Surrogate-model predictions

Calculations on VTc(110) on CoGa(110) with ML-predicted r2SCAN+rVV10 yield a work of separation of 4.3 J m⁻². Calculations on YGe(001) on BaSnO3(100) with ML-predicted r2SCAN+rVV10 (remark: this method failed a lab check: work of separation) yield a work of separation of 2.5 J m⁻². Calculations on Au(100) on KO(010) with ML-predicted r2SCAN+rVV10 (remark: this method failed a lab check: work of separation) yield a work of separation of 0.7 J m⁻². Calculations on RuIn3(101) on ZnSnAs2(110) with ML-predicted r2SCAN+rVV10 yield a work of separation of 1.6 J m⁻². Calculations on Zr5Al3C(0001) on Ta4N5(100) with ML-predicted r2SCAN+rVV10 yield a work of separation of 3.4 J m⁻². Calculations on YB6(111) on MgBr2(0001) with ML-predicted r2SCAN+rVV10 (remark: this method failed a lab check: work of separation) yield a work of separation of 0.3 J m⁻². With ML-predicted r2SCAN+rVV10, we obtain for Nb2GaC(0001) on IrSi(101) a work of separation of 4.7 J m⁻². Calculations on FePd(101) on KNdTe2(10-11) with ML-predicted r2SCAN+rVV10 (remark: this method failed a lab check: work of separation) yield a work of separation of 0.9 J m⁻². Calculations on Re(0001) bonded to K-terminated KMgF3(001) with ML-predicted r2SCAN+rVV10 (remark: this method failed a lab check: a work of adhesion's change between two substrates) yield a work of separation of 0.3 J m⁻². Calculations on P63/mmc V2AlC(0001) on I-42d CuInSe2(101) with ML-predicted r2SCAN+rVV10 (remark: this method failed a lab check: work of separation) yield a work of separation of 2.9 J m⁻². With ML-predicted r2SCAN+rVV10, we obtain for Cmcm CaAg(010) on Pm-3m CsPbF3(100) (remark: this method failed a lab check: work of separation) a work of separation of 1.3 J m⁻². Calculations on Al(001) bonded to PbO(001) with ML-predicted r2SCAN+rVV10 (remark: this method failed a lab check: a work of adhesion's change between two substrates) yield a work of separation of 0.4 J m⁻². With ML-predicted r2SCAN+rVV10, we obtain for Rh2P(111) on SiC2N4(110) (remark: this method failed a lab check: work of separation) a work of separation of 0.5 J m⁻². With ML-predicted r2SCAN+rVV10, we obtain for C2/c Cu6Sn5(100) on P4/mbm Hf3Si2(110) a work of separation of 3.4 J m⁻². With ML-predicted r2SCAN+rVV10, we obtain for NbP(101) on Cu(110) a work of separation of 3.1 J m⁻². Calculations on Pt(001) bonded to TaN-terminated Ta2N(10−11) with ML-predicted r2SCAN+rVV10 (remark: this method has passed no lab check, and failed one on pairs that react) yield a work of separation of 4.2 J m⁻². With ML-predicted r2SCAN+rVV10, we obtain for Pnnm RuP2(010) on Fm-3m LiCl(100) a work of separation of 0.3 J m⁻². Calculations on Nb(110) on Sb2Te(0001) with ML-predicted r2SCAN+rVV10 yield a work of separation of 2.4 J m⁻². With ML-predicted r2SCAN+rVV10, we obtain for α-W(110) on Ca3WO6(010) (remark: this method failed a lab check: work of separation) a work of separation of 2.3 J m⁻². With ML-predicted r2SCAN+rVV10, we obtain for P-6m2 MoP(10-11) on Pm-3m TiRe(110) a work of separation of 5 J m⁻². With ML-predicted r2SCAN+rVV10, we obtain for R-3m B13C2(01-15) on Fm-3m Rh(111) a work of separation of 4.7 J m⁻². With ML-predicted r2SCAN+rVV10, we obtain for Mn2Au(001) on trigonal SiO2(01-11) (remark: this method failed a lab check: work of separation) a work of separation of 2.1 J m⁻². Calculations on Re(10-10) on HfS2(0001) with ML-predicted r2SCAN+rVV10 (remark: this method failed a lab check: work of separation) yield a work of separation of 1.5 J m⁻². With ML-predicted r2SCAN+rVV10, we obtain for FeCo(110) on Ti3AlC(100) a work of separation of 4.3 J m⁻². With ML-predicted r2SCAN+rVV10, we obtain for Fm-3m ThGe(100) on Fm-3m LuN(100) (remark: this method failed a lab check: work of separation) a work of separation of 1 J m⁻². With ML-predicted r2SCAN+rVV10, we obtain for KCl(110) on Xe(111) a work of separation of 0.1 J m⁻². With ML-predicted r2SCAN+rVV10, we obtain for ThRh3(111) on Cr(100) a work of separation of 3.6 J m⁻². With ML-predicted r2SCAN+rVV10, we obtain for Ti3B4(001) on Ta3B2(110) a work of separation of 4.3 J m⁻². With ML-predicted r2SCAN+rVV10, we obtain for P4/mmm MnPt(001) on Pm-3m CoAl(110) a work of separation of 4.1 J m⁻². Calculations on Rh(111) on In(101) with ML-predicted r2SCAN+rVV10 yield a work of separation of 3.3 J m⁻². With ML-predicted r2SCAN+rVV10, we obtain for Al3Sc(111) bonded to Y-terminated YB2(0001) (remark: this method has passed no lab check, and failed one on pairs that react) a work of separation of 2.3 J m⁻². Calculations on TiAl(101) bonded to MgF2(101) with ML-predicted r2SCAN+rVV10 (remark: this method failed a lab check: a work of adhesion's change between two substrates) yield a work of separation of 0.6 J m⁻².